Learned estimates of DFT results for possibly hypothetical materials (not calculations)

Calculations on CsFrHfF6 (P312, trigonal) with ML-r2SCAN meta-GGA yield an electron effective mass m* of 0.5 m_e.

With ML-r2SCAN+rVV10, we obtain for PbGa2O2Cl2 (C2/m, monoclinic) an electron effective mass m* of 0.5 m_e.

Calculations on Na3AsS4 (I-43m) with ML-r2SCAN meta-GGA yield an electron effective mass m* of 0.7 m_e.

With ML-r2SCAN meta-GGA, we obtain for BaVAsO6 (P312, trigonal) an electron effective mass m* of 1.0 m_e.

With ML-r2SCAN meta-GGA, we obtain for Sr3Th2ZrP6 (C2/m) an electron effective mass m* of 0.27 m_e.

With ML-r2SCAN meta-GGA, we obtain for La2PdSiO6 (I4mm, tetragonal) an electron effective mass m* of 1.8 m_e.

With ML-r2SCAN+rVV10, we obtain for Ba2ZnSiS5 (P63, hexagonal) an electron effective mass m* of 0.6 m_e.

Calculations on MgCoS2 (P3m1, trigonal) with ML-r2SCAN, without spin-orbit coupling, over all directions yield an electron effective mass m* of 5 m_e.

Calculations on CdTc2O8 (C2/c, monoclinic) with ML-r2SCAN+rVV10 yield an electron effective mass m* of 4 m_e.

With ML-r2SCAN+rVV10, we obtain for C8H6CuN3 (I4122, tetragonal) an electron effective mass m* of 3 m_e.

Calculations on RbKAsS (P21, monoclinic) with ML-r2SCAN+rVV10 yield an electron effective mass m* of 0.7 m_e.

With ML-r2SCAN meta-GGA, we obtain for Sr7K(BO3)6 (P-1, triclinic) an electron effective mass m* of 11 m_e.